Estimates, from a fitted model

It is well established that the ML-estimated cell parameter a of RbGa2Ru2 [I4/mmm] is 0.5100 nm. It is well established that the ML-estimated cell parameter a of CuTb₁.₇Co₀.₃S₄ [Fd3̄m] is 1.173 nm.